To the reader: each result here is what a machine-learned model estimates the named functional would give, not a calculation or measurement. Some random noise has been added.

Going by ML-predicted HSE06, the pair binding energy (neutral charge states, negative if unbound) for interstitial F paired with Pt on the Ge sublattice at nearest-neighbour distance in SiGe, ordered as zinc blende (the real alloy is random) should be 0.72 eV.
For the first-neighbour pair formed by N occupying one Ge site and the Be-on-Si substitution in SiGe, we find the ML-predicted HSE06 binding energy (cost of moving the two defects far apart, all species neutral) to be 1.7 eV.
Using ML-predicted HSE06, we find that the interstitial detachment energy (cost of moving the added interstitial far from the cluster, all species neutral) for the Al_i defect held at a cluster of one S substituted next to a vacancy in silicon is 5.46 eV.
Question: For Zn occupying one Si site in the first coordination shell of Cd occupying one Si site in Si (Fd-3m), what is the pair binding strength (energy by which the neutral pair lies below its separate neutral constituents) in ML-predicted HSE06? Answer: 1.71 eV.
Evaluating the neutral-pair binding energy for a pair of adjacent defects in germanium comprising an extra Cu atom between lattice sites and Ag at a site normally held by Ge with ML-predicted HSE06 gives about 1.0 eV.
Going by ML-predicted HSE06, the binding energy (drop in energy from two distant neutral defects to one neutral pair) for the first-neighbour pair formed by a single Mo atom replacing Si and Ru at an interstitial site in Si (Fd-3m) should be about 2.1 eV.
For the vacancy-centred BeV cluster in germanium with the Ni_i defect attached, the interstitial trapping energy (energy before capture minus energy after, neutral charge states throughout) at the ML-predicted HSE06 level of theory is about 2.74 eV.
ML-predicted HSE06 neutral-pair binding energy (positive when the pair is more stable than its separate neutral parts) for the Cd_Si substitutional defect directly beside interstitial Zr in SiGe, ordered as zinc blende (the real alloy is random): 2.43 eV.
Within ML-predicted HSE06, the interstitial binding energy (relative to the existing neutral cluster and a distant neutral interstitial, positive if bound) for the Pd interstitial trapped by the Ga2V complex in Si (Fd-3m) comes to about 3.19 eV.
Entry for one Ti atom in an interstitial position bound to a vacant site bordered by two In in substitutional positions in silicon: ML-predicted HSE06 trapping energy (energy released when the neutral cluster binds one more neutral interstitial) = 2.00 eV.
Checked the ML-predicted HSE06 capture energy (drop in energy on adding one neutral interstitial to the neutral cluster) for the H interstitial added to a complex of one vacancy and two S on adjoining lattice sites in Ge (Fd-3m) and got 2.14 eV.
The ML-predicted HSE06 number for the neutral-pair binding energy of the first-neighbour pair formed by Mn at an interstitial site and one N atom in an interstitial position in germanium is 2.6 eV.
